# A fitted model's guesses for known or invented materials

Task: estimate the ML-r²SCAN with HSE06 band edges result for IrGa/3C-SiC(001) (remark: this method failed a lab check).
Answer: n-type Schottky barrier 0.75 eV